Read every value below as a machine-learned estimate of what the stated method would give, not as a calculation or measurement. Some random noise has been added.

Method: surrogate r2SCAN+rVV10; property: interfacial work of separation; structure: Ti-ended Ti2AlC(0001) (211 MAX structure) covered first with 1.71 ML of O and then with Ca(111) (remark: this method has passed no lab check, and failed one on pairs that react); value: about 3.1 J/m².
The surrogate HSE06 prediction for the pair binding strength (energy by which the neutral pair lies below its separate neutral constituents) of Si with the vanadium interstitial sitting right next to the Sn-on-Si substitution is 0.7 eV.
In the case of the Bi(0001)-on-NiSi(210) (MnP structure) interface carrying N at an areal density of 7.9 nm^-2 (remark: not checked against measurements), the work of separation after relaxation from surrogate r2SCAN is 0.73 J/m².
When a pair of adjacent defects in SnO2 (P42/mnm) comprising Cl on the O sublattice and the Sb-on-O substitution is treated with surrogate HSE06, the pairing energy (isolated neutral defects minus neutral pair, positive if bound) is 0.9 eV.
The neutral complex binding energy for Li substituting for Ge next to W occupying one Ge site in germanium, according to surrogate HSE06, is about 2.1 eV.
Question: For the C_i defect and one Mn atom in an interstitial position in adjacent positions in the tetragonal SrTiO3 lattice, what is the pair stabilization energy (energy saved by combining two neutral defects into a neutral complex) in surrogate HSE06? Answer: 4.25 eV.
Here the binding energy of the added interstitial for the vacancy-dopant cluster C2V in Si after capturing O at an interstitial site (remark: all defects neutral) is given by surrogate HSE06 as 2.2 eV.
The surrogate r2SCAN prediction for the segregation energy (final minus initial energy as the dopant leaves the semiconductor interior for the best interface site) of interstitial Cu at the boundary between Si3Ge(001) and a film of amorphous Ga2O3 (remark: an idealized interface; a learned potential made the glass) is about -1.4 eV.
